Estimated by a model fitted to DFT

ML-estimated r2SCAN+rVV10 gives the Fm-3m BaS (100)/Pnnm RuAs2 (101) interface a work of separation W_sep of 0.78 J m-2.

ML-estimated r2SCAN+rVV10 predicts that the Im-3m Fe (100)/I4/mmm Ca4Sb2O (001) interface (remark: this method failed a lab check: work of separation) has a work of separation W_sep of 1.12 J m-2.

ML-estimated r2SCAN+rVV10 predicts that the P63/mcm Hf5Al3N (10-10)/P4/nmm SnO (001) interface (remark: this method failed a lab check: work of separation) has a work of separation W_sep of 1.08 J m-2.

ML-estimated r2SCAN+rVV10 predicts that P63/mcm Nb5N6(0001) on Pmmn Cu3Al(100) has a work of separation W_sep of 2.39 J m-2.

ML-estimated r2SCAN+rVV10 gives the Fm-3m Au (110)/P21/m HfTe3 (001) interface a work of separation W_sep of 1.32 J m-2.

ML-estimated r2SCAN+rVV10 gives the Fm-3m CaO (100)/Immm Rb2PtS2 (013) interface a work of separation W_sep of 0.59 J m-2.

ML-estimated r2SCAN+rVV10 gives the I4/mcm TiSb2 (101)/R-3m SrCN2 (01-12) interface (remark: this method failed a lab check: work of separation) a work of separation W_sep of 0.69 J m-2.

ML-estimated r2SCAN+rVV10 predicts that Pm-3m NbIr3(100) on I4/mmm SrGa4(112) has a work of separation W_sep of 3.98 J m-2.

ML-estimated r2SCAN+rVV10 gives the P-3m1 MgBr2 (0001)/Pbam Ca2SnO4 (010) interface a work of separation W_sep of 0.32 J m-2.

ML-estimated r2SCAN+rVV10 predicts that the Pbam Pb3O4 (100)/Cmc21 Si2N2O (110) interface has a work of separation W_sep of 1.65 J m-2.

ML-estimated r2SCAN+rVV10 gives the Pm-3m NbIr3 (100)/I-4 Zr3Te (110) interface a work of separation W_sep of 5.85 J m-2.

ML-estimated r2SCAN+rVV10 gives the Pbcn MgTe2O5 (010)/Pmn21 Cu2ZnSiS4 (010) interface a work of separation W_sep of 0.64 J m-2.